Task: estimate the ML-r2SCAN meta-GGA result for tetragonal ZnCrGeO6 [P4_2nm].
Answer: vibrational free energy (50 K) 73.8 meV/atom

Task: estimate the ML-r2SCAN+rVV10 result for InAl3Se4 [P63mc].
Answer: vibrational free energy (50 K) 35.4 meV/atom

Q: What does ML-r2SCAN+U give for monoclinic NiAl2F8 [C2/m]?
A: The vibrational free energy (50 K) is 67.1 meV/atom.

Q: What does ML-r2SCAN+U give for orthorhombic Ba3CoAs2O9 [Cmcm]?
A: The vibrational free energy (50 K) is 59.4 meV/atom.

Q: What does ML-r2SCAN meta-GGA give for Cs2SnAs2 [Ibam]?
A: The vibrational free energy (50 K) is 15.3 meV/atom.

Q: What does ML-r2SCAN meta-GGA give for cubic lithium hexafluoroiridate(IV) [Fm-3m]?
A: The vibrational free energy (50 K) is 54.9 meV/atom.

Q: What does ML-r2SCAN meta-GGA give for hexagonal NbCo14Ni7Mo2 [P-6m2]?
A: The vibrational free energy (50 K) is 37.6 meV/atom.

Task: estimate the ML-r2SCAN+U result for CdMg2VF8 [Cmmm].
Answer: vibrational free energy (50 K) 52.0 meV/atom

Task: estimate the ML-r2SCAN+rVV10 result for monoclinic Li2Se2S [C2/m].
Answer: vibrational free energy (50 K) 34.8 meV/atom

Task: estimate the ML-r2SCAN+U result for rhombohedral ZnMoF6 [R-3].
Answer: vibrational free energy (50 K) 49.6 meV/atom

Task: estimate the ML-r2SCAN meta-GGA result for monoclinic CsBiNb2S7 [C2/m].
Answer: vibrational free energy (50 K) 35.4 meV/atom

Task: estimate the ML-r2SCAN meta-GGA result for cubic Mo3Sn2N [P4_132].
Answer: vibrational free energy (50 K) 38.1 meV/atom

Q: What does ML-r2SCAN meta-GGA give for orthorhombic magnesium tantalate [Pnma]?
A: The vibrational free energy (50 K) is 71.1 meV/atom.

Task: estimate the ML-r2SCAN meta-GGA result for monoclinic RbSc(SO4)2 [C2/c].
Answer: vibrational free energy (50 K) 89.4 meV/atom

Task: estimate the ML-r2SCAN meta-GGA result for YMgZnAlSe5 [P3m1].
Answer: vibrational free energy (50 K) 30.3 meV/atom

Task: estimate the ML-r2SCAN meta-GGA result for MnGa2SeS3 [P1].
Answer: vibrational free energy (50 K) 37.6 meV/atom

Q: What does ML-r2SCAN meta-GGA give for tetragonal CaFeSn [P4/nmm]?
A: The vibrational free energy (50 K) is 26.5 meV/atom.

Q: What does ML-r2SCAN meta-GGA give for cubic PtZn [P2_13]?
A: The vibrational free energy (50 K) is 24.0 meV/atom.

Q: What does ML-r2SCAN+U give for rhombohedral CrYF6 [R-3]?
A: The vibrational free energy (50 K) is 53.2 meV/atom.

Task: estimate the ML-r2SCAN meta-GGA result for ThNBr [P4mm].
Answer: vibrational free energy (50 K) 42.7 meV/atom

Task: estimate the ML-r2SCAN+U result for MgFe4O12 [P1].
Answer: vibrational free energy (50 K) 71.5 meV/atom

Task: estimate the ML-r2SCAN+rVV10 result for trigonal In3AsSe3 [P312].
Answer: vibrational free energy (50 K) 23.6 meV/atom

Task: estimate the ML-r2SCAN meta-GGA result for hexagonal Li2MgHf2N4 [P6_3/mmc].
Answer: vibrational free energy (50 K) 72.5 meV/atom

Task: estimate the ML-r2SCAN+rVV10 result for monoclinic Cu2CdGeTeS3 [Cm].
Answer: vibrational free energy (50 K) 32.0 meV/atom